# Learned estimates of DFT results for real and hypothetical materials

ML-r²SCAN run on orthorhombic MgOsSe4 (space group Pna21), (010) facet finished: ionization potential = 4.89 eV
ML-r2SCAN+rVV10 run on monoclinic AlB4As5 (space group C2), (001) facet finished: ionization potential = 5.02 eV
ML-r2SCAN+rVV10 run on monoclinic Mg2ScNbN4 (space group P2/m), (001) facet finished: ionization potential = 4.10 eV
ML-r²SCAN run on tetragonal Cd2OS (space group I-42d), (102) facet finished: ionization potential = 6.07 eV
ML-LDA run on orthorhombic InAl2N3 (space group Cmc21), (010) facet finished: ionization potential = 5.60 eV
ML-r²SCAN run on hexagonal Pb3CuTeSe4Br3 (space group P63), (10-10) facet finished: ionization potential = 5.46 eV
ML-r²SCAN run on orthorhombic Cs2LiP (space group Cmcm), (010) facet finished: ionization potential = 1.60 eV
ML-r2SCAN+rVV10 run on monoclinic C10H8N8Pt (space group C2/c), (001) facet finished: ionization potential = 5.78 eV
ML-r²SCAN run on Pb2ScUS6 (space group P21/c), (102) surface finished: ionization potential = 5.51 eV
ML-r²SCAN run on Sr8Ti3Sb4O24 (space group P-3m1), (10-14) surface finished: ionization potential = 5.52 eV
ML-r²SCAN run on SrCu4O3 (space group P321), (10-10) surface finished: ionization potential = 4.10 eV
ML-r²SCAN run on monoclinic BaCaFeNbO6 (space group P21), (100) facet finished: ionization potential = 5.11 eV
ML-r²SCAN run on monoclinic LaBe3B3O9 (space group P2/c), (011) facet finished: ionization potential = 6.66 eV
ML-r2SCAN+U run on Mg2V4O9 (space group Cc), (010) surface finished: ionization potential = 4.69 eV
ML-r²SCAN run on monoclinic HgCd7Y16At32 (space group C2/m), (20-1) facet finished: ionization potential = 4.07 eV
ML-r2SCAN+rVV10 run on orthorhombic Sr3ScInN4 (space group Pnna), (100) facet finished: ionization potential = 2.72 eV
ML-r²SCAN run on tetragonal Na2AgTaSe4 (space group P-42m), (110) facet finished: ionization potential = 4.63 eV
ML-r2SCAN+U run on orthorhombic Mg3MnO4 (space group Cmmm), (130) facet finished: ionization potential = 3.76 eV
ML-r²SCAN run on monoclinic K3NiPd3O8 (space group C2/m), (401) facet finished: ionization potential = 3.37 eV
ML-r²SCAN run on SrTaON2 (space group C2/m), (100) surface finished: ionization potential = 2.96 eV
ML-r²SCAN run on Sr2Si (space group Fm-3m), (100) surface finished: ionization potential = 2.45 eV
ML-r2SCAN+rVV10 run on monoclinic TlBrCl4 (space group C2/c), (111) facet finished: ionization potential = 7.49 eV
ML-r²SCAN run on SrCN2 (space group R-3m), (01-12) surface finished: ionization potential = 4.48 eV
ML-r²SCAN run on monoclinic LaLu3S6 (space group C2/m), (510) facet finished: ionization potential = 5.89 eV
ML-r²SCAN run on cubic Dy3Ag3As4 (space group I-43d), (110) facet (remark: 4f levels left out) finished: ionization potential = 4.66 eV
ML-r²SCAN run on O3-NaVO2, (01-12) facet finished: ionization potential = 2.56 eV
ML-r2SCAN+rVV10 run on orthorhombic Mg2MnSe3 (space group Imm2), (100) facet finished: ionization potential = 6.16 eV
ML-r²SCAN run on monoclinic LiBaBO3 (space group P21/c), (10-1) facet finished: ionization potential = 4.38 eV
ML-r²SCAN run on triclinic BiNbTcO6 (space group P-1), (001) facet finished: ionization potential = 4.18 eV
ML-r²SCAN run on orthorhombic TlAgBa2Te4 (space group Cmcm), (010) facet finished: ionization potential = 4.85 eV
ML-r2SCAN+U+rVV10 run on Ni2Ti3O8 (space group C2/m), (10-1) surface finished: ionization potential = 7.00 eV
ML-r²SCAN run on HfPdO3 (space group P-1), (100) surface finished: ionization potential = 5.59 eV